Estimates from a network trained on simulations for possibly hypothetical materials:

We ran ML-r2SCAN and r2SCAN+rVV10 on BiLaS3 [P21/m, monoclinic] and found that its ionic permittivity is 29.7.
We ran ML-r2SCAN meta-GGA on CaPtF6 [R-3, rhombohedral] and found that its ionic permittivity is 2.30.
We ran ML-r2SCAN meta-GGA on La3(TeO6)(GaO3) [P63, hexagonal] and found that its ionic permittivity is 11.6.
When Mg2H3F [P-3m1, trigonal] is calculated with ML-r2SCAN meta-GGA, the ionic permittivity is 6.7.